Estimates for ideal, clean interfaces

1. Cmcm NaAlF$_{4}$ (010) with a Fm$\bar{3}$m ScS (100) overlayer: estimated r²SCAN+rVV10 (remark: this method failed a lab check: work of separation) interface separation energy 0.3 J m-2
2. Pnma Ca$_{2}$SiO$_{4}$ (100) with an I4/mcm BaTe$_{2}$ (112) overlayer: estimated r²SCAN+rVV10 interface separation energy 1.1 J m-2
3. I-4 ZnGa2Se4(100) on P21/m HfSe3(001): estimated r²SCAN+rVV10 interface separation energy 0.2 J m-2
4. Fm$\bar{3}$m ScB$_{12}$ (110) with a P4$_{2}$/mnm MoO$_{2}$ (100) overlayer: estimated r²SCAN+rVV10 interface separation energy 2.7 J m-2
5. R$\bar{3}$m Y$_{2}$C (10$\bar{1}$4) with a Fd$\bar{3}$m HfMo$_{2}$ (110) overlayer: estimated r²SCAN+rVV10 interface separation energy 2.9 J m-2
6. P3$_{2}$21 SiO$_{2}$ (10$\bar{1}$1) with an I4/mmm Ca$_{4}$Sb$_{2}$O (001) overlayer: estimated r²SCAN+rVV10 interface separation energy 1.7 J m-2
7. I4/mmm HfH$_{2}$ (101) with a Pm$\bar{3}$m FeRh (110) overlayer: estimated r²SCAN+rVV10 interface separation energy 3.1 J m-2
8. Sb(0001) on NbB(111) (CrB structure): estimated r²SCAN+rVV10 (remark: this method has passed no lab check, and failed one on pairs that react) work of interfacial separation per unit area 1.5 J m-2